Lu3Sn on amorphous Al2O3 by ML-DFT (r2SCAN) (remark: a learned potential made the glass) => unrelaxed work of separation 3.13 J/m²
crystalline Ta3ScN4 electrode on a-SiO2 by ML-DFT (r2SCAN) (remark: a learned potential made the glass) => unrelaxed work of separation 0.78 J/m²
Al3Be electrode on a-Al2O3 by ML-DFT (r2SCAN) (remark: a learned potential made the glass) => unrelaxed work of separation 1.81 J/m²
Mo3Cd electrode on a-ZrO2 by ML-DFT (r2SCAN) (remark: a learned potential made the glass) => unrelaxed work of separation 1.32 J/m²
CuMg on amorphous SiO2 by ML-DFT (r2SCAN) (remark: a learned potential made the glass) => unrelaxed work of separation 1.14 J/m²
Co3Pb on amorphous Al2O3 by ML-DFT (r2SCAN) (remark: a learned potential made the glass) => unrelaxed work of separation 0.21 J/m²
Cr3Pt on amorphous HfSiO4 by ML-DFT (r2SCAN) (remark: a learned potential made the glass) => unrelaxed work of separation 1.47 J/m²
crystalline HfZrC2 electrode on a-HfSiO4 by ML-DFT (r2SCAN) (remark: a learned potential made the glass) => unrelaxed work of separation 1.26 J/m²
crystalline Ta3Ir electrode on a-ZrO2, with 2 O/nm² at the interface by ML-DFT (r2SCAN) (remark: a learned potential made the glass) => unrelaxed work of separation 3.98 J/m²
Fe3Tc electrode on a-SiO2 by ML-DFT (r2SCAN) (remark: a learned potential made the glass) => unrelaxed work of separation 1.41 J/m²
Os3Ga electrode on a-HfO2 by ML-DFT (r2SCAN) (remark: a learned potential made the glass) => unrelaxed work of separation 1.48 J/m²
Ag3Ti electrode on a-SiO2 by ML-DFT (r2SCAN) (remark: a learned potential made the glass) => unrelaxed work of separation 0.41 J/m²
crystalline VWN2 electrode on a-Al2O3 by ML-DFT (r2SCAN) (remark: a learned potential made the glass) => unrelaxed work of separation 1.59 J/m²
crystalline Ag3Co electrode on a-HfO2, with 7 O/nm² at the interface by ML-DFT (r2SCAN) (remark: a learned potential made the glass) => unrelaxed work of separation 2.91 J/m²
Os on amorphous ZrO2 by ML-DFT (r2SCAN) (remark: a learned potential made the glass) => unrelaxed work of separation 2.27 J/m²
OsSi electrode on a-Al2O3 by ML-DFT (r2SCAN) (remark: a learned potential made the glass) => unrelaxed work of separation 1.41 J/m²
LaBe electrode on a-Al2O3 by ML-DFT (r2SCAN) (remark: a learned potential made the glass) => unrelaxed work of separation 2.98 J/m²
Al3La electrode on a-Al2O3 by ML-DFT (r2SCAN) (remark: a learned potential made the glass) => unrelaxed work of separation 1.75 J/m²
crystalline RuC electrode on a-HfO2 by ML-DFT (r2SCAN) (remark: a learned potential made the glass) => unrelaxed work of separation 1.81 J/m²
Hf3Ta on amorphous Al2O3 by ML-DFT (r2SCAN) (remark: a learned potential made the glass) => unrelaxed work of separation 3.98 J/m²
Tc3Ru electrode on a-SiO2 by ML-DFT (r2SCAN) (remark: a learned potential made the glass) => unrelaxed work of separation 1.25 J/m²
Au3Sr electrode on a-HfO2 by ML-DFT (r2SCAN) (remark: a learned potential made the glass) => unrelaxed work of separation 1.72 J/m²
crystalline Zr3HfN4 electrode on a-ZrO2, with 2 O/nm² at the interface by ML-DFT (r2SCAN) (remark: a learned potential made the glass) => unrelaxed work of separation 4.36 J/m²
Mo3Co electrode on a-HfO2 by ML-DFT (r2SCAN) (remark: a learned potential made the glass) => unrelaxed work of separation 2.74 J/m²